crystal	space group	case	method	remark	result
CeZr2O6	C2/m	-	ML-r2SCAN+rVV10	-	ΔH_f -3.71 eV per atom
amorphous Ge38S37Te25	-	-	ML-r2SCAN+rVV10	a learned potential made the glass	volumetric mass density 4.09 g/cm3
CsTlMo2O8	P-3m1	-	ML-HSE06	-	estimated band gap 4.86 eV
HfAl2(110) surface	I4/mmm	-	ML-r2SCAN	-	workfunction 4.18 eV
MgHfTiRu3	P3m1	-	ML-r2SCAN	-	ΔH_f -0.53 eV per atom
HfGeAs4O14	Cm	-	ML-r2SCAN	-	average linear thermal expansion coefficient at 300 K 4.5 10⁻⁶/K
AlSnO(BO3)	Pnma	at 300 K	ML-r2SCAN	-	lattice thermal conductivity κ_pure of isotopically pure material 8.1 W/mK
Rb2LiNbO4	Cmc21	-	ML-r2SCAN	-	static k value 7.3
Pd3Cu	Pm-3m	Pd migration by the interstitial mechanism, path: the easiest	ML-r2SCAN on a learned potential's paths	-	migration energy ΔE_m 0.33 eV
HfTaZn4	F-43m	(110) surface	ML-r2SCAN	-	surface energy per unit area 1.98 J m⁻²
RbAgY2O4(10-13) surface	P-3m1	-	ML-r2SCAN+rVV10	-	ionization energy 3.86 eV
AgAl3P2Te2	P-4m2	-	ML-r2SCAN	-	ε_∞ (r2SCAN) 7.77
Al0.6875Ga0.3125As/Si0.46875Ge0.53125 on Si0.25Ge0.75(001)	-	-	ML-HSE06 with spin–orbit coupling	this method failed a lab check	conduction band offset ΔE_c (positive if lower in Al0.6875Ga0.3125As) -0.30 eV
Au3In on top of GaSb(100)	-	-	ML-r2SCAN with HSE06 band edges	this method failed a lab check	Schottky barrier to the conduction band 0.44 eV
Sr2Si4PdRh4Pb	P321	(10-10) surface	ML-r2SCAN	-	surface energy per unit area 1.18 J m⁻²
amorphous N48Al23Y16Ti13 oxide	-	-	ML-r2SCAN+rVV10	a learned potential made the glass	formation energy E_f -2.40 eV per atom
YScSe3	C2/m	Cr substituting for Y	ML-r2SCAN+rVV10 with HSE06 band edges	further charges may be stable	(0/1-) CTL above the VBM 0.91 eV
a-Si0.67Ca0.33OxNy (N/(N+O) = 0.37)	-	-	ML-r2SCAN with HSE06's shift	a learned potential made the glass; this method failed a lab check	estimated Tauc gap 5.27 eV
KLaO2	R-3m	(11-20) surface	ML-r2SCAN	-	surface energy per unit area 0.74 J m⁻²
Al3Ag11Sn14	P4/nmm	neutral Sn monovacancy, Sn-rich	ML-r2SCAN	-	E_f 0.21 eV
SbO(AsO4)	P212121	-	ML-r2SCAN+rVV10	-	rigidity modulus 45.5 GPa
NbMgB	Cmcm	B migration by the vacancy mechanism, path: the easiest	ML-r2SCAN on a learned potential's paths	-	migration energy ΔE_m 1.54 eV
tin	I41/amd	dilute Zn impurity	ML-r2SCAN	-	heat of solution ΔH_sol from the pure element 0.35 eV
amorphous B35Ba60Be5 alloy	-	-	ML-r2SCAN	a learned potential made the glass	volumetric mass density 4.24 g/cm3